Estimated by a model fitted to DFT

sinoite (Si2N2O), Ga on Si's site next to P on O's site by ML-predicted HSE06 => fixed-charge binding energy for Ga_Si(-1) + P_O(+1) → Ga_Si–P_O(0) 1.32 eV
polar orthorhombic HfO2, complex of tin at a hafnium site and a Ti_Hf substitution by surrogate HSE06 => neutral binding energy 0.11 eV
wurtzite AlN, Ga on Al's site next to Lu on Al's site by ML-predicted HSE06 => binding energy (positive if they attract) (Ga_Al(0) + Lu_Al(0) → Ga_Al–Lu_Al(0)) -0.02 eV
diamond cubic Si (Fd-3m), C at an interstitial site directly beside one Cl atom in an interstitial position by estimated HSE06 => binding energy (positive if they attract) (C_i(-1) + Cl_i(+1) → C_i–Cl_i(0)) 2.15 eV
B4 ZnO, one Si atom in place of a host Zn atom as a nearest neighbour of an interstitial Mn atom by surrogate HSE06 => binding energy (Fermi level at the conduction band's bottom) 0.38 eV
InGaZnO4 (P2/m), single Se atom replacing O with Y occupying one Zn site as its nearest neighbour, an ordered alloy by ML-predicted HSE06 => fixed-charge binding energy for Se_O(+1) + Y_Zn(+1) → Se_O–Y_Zn(+2) -0.26 eV
wurtzite GaN, In occupying one Ga site directly beside Hf on the Ga sublattice by estimated HSE06 => association energy for Hf_Ga(+1) + In_Ga(0) → Hf_Ga–In_Ga(+1) 0.02 eV
zinc-blende ZnSe (F-43m), substitutional In on the Zn site paired with interstitial Cu at nearest-neighbour distance by surrogate HSE06 => binding energy for E_F pinned at the conduction band's bottom 0.64 eV
zinc-blende GaAs (F-43m), Br_As substitution next to Zr substituting for Ga by surrogate HSE06 => binding energy of the -1 complex 0.53 eV
rutile SnO2, Li_Sn substitution beside Hf in place of one Sn atom by estimated HSE06 => E_B (neutral) 0.75 eV
cubic Y2O3 (Ia-3), La on Y's site next to Zn on Y's site by surrogate HSE06 => pair binding energy (La_Y(0) + Zn_Y(-3) → La_Y–Zn_Y(-3)) 0.25 eV
4H-SiC (P63mc), Ga occupying one Si site and Ti on the C sublattice side by side by ML-estimated HSE06 => complex binding energy, Ga_Si(-1) + Ti_C(+1) → Ga_Si–Ti_C(0) 1.06 eV
monoclinic Ga2O3, Ge substituting for Ga next to interstitial F by ML-predicted HSE06 => binding energy (positive if they attract) (Ge_Ga(+1) + F_i(0) → Ge_Ga–F_i(+1)) -0.07 eV
zinc-blende InP (F-43m), nearest-neighbor pair of a Ni interstitial and Nb substituting for In by ML-HSE06 => binding energy (positive if they attract) (Nb_In(+2) + Ni_i(0) → Nb_In–Ni_i(+2)) 0.14 eV
monoclinic ZrO2, nearest-neighbor pair of a F_i interstitial and Ag in place of one Zr atom by surrogate HSE06 => pair binding energy (Ag_Zr(-3) + F_i(-1) → Ag_Zr–F_i(-4)) -0.04 eV
anatase TiO2, substitutional Ga on the Ti sublattice paired with La on the Ti site by ML-HSE06 => fixed-charge binding energy for Ga_Ti(-1) + La_Ti(-1) → Ga_Ti–La_Ti(-2) 0.05 eV
diamond-cubic Ge (Fd-3m), Si atom occupying a Ge site paired with Te replacing a Ge atom by ML-HSE06 => binding energy when E_F lies at the conduction band's bottom -0.08 eV
alpha-quartz SiO2, 1NN complex of an extra Li atom between lattice sites with the N_i defect by ML-predicted HSE06 => binding energy for E_F pinned at the valence band's top -1.64 eV
bixbyite In2O3, interstitial K next to interstitial O by ML-HSE06 => stabilization energy of the pair in K_i(+1) + O_i(+1) → K_i–O_i(+2) -0.17 eV
α-Al2O3 (R-3c), Ba on Al's site next to C on Al's site by estimated HSE06 => pair binding energy for a Fermi level at mid-gap 1.67 eV
zinc-blende GaP, F at a site normally held by P immediately neighbouring an empty P lattice site by surrogate HSE06 => fixed-charge binding energy (q = +2) 0.52 eV
Hf0.5Zr0.5O2 in hafnia's polar orthorhombic form, with Hf and Zr in alternate (001) planes, I on O's site next to interstitial H by ML-predicted HSE06 => energy gain upon I_O(+7) + H_i(+1) → I_O–H_i(+8) -0.59 eV
C (Fd-3m), one Sn atom in place of a host C atom directly beside an extra Ni atom between lattice sites by ML-estimated HSE06 => binding energy associated with Sn_C(0) + Ni_i(0) → Sn_C–Ni_i(0) 0.55 eV
alpha-quartz GeO2 (P3121), nearest-neighbour configuration of Fe at an interstitial site and one Be atom in an interstitial position by estimated HSE06 => binding energy of the +2 complex 0.37 eV